Crystal & Method & Remark & Effective work function [eV] \\
\hline
crystalline TiZrC2 on amorphous HfO2 & ML-r²SCAN & a learned potential made the glass; this method failed a lab check & 4.69 \\
film of largely disordered Nb$_3$Bi on a-Al$_2$O$_3$, with 4.5 O/nm² at the interface & ML-r²SCAN & a learned potential made the glass; this method failed a lab check & 4.24 \\
film of largely disordered NbIr on a-ZrO$_2$ & ML-r²SCAN & a learned potential made the glass; this method failed a lab check & 4.02 \\
film of Ni$_3$Sn on a-ZrO$_2$ & ML-r²SCAN & a learned potential made the glass; this method failed a lab check & 4.25 \\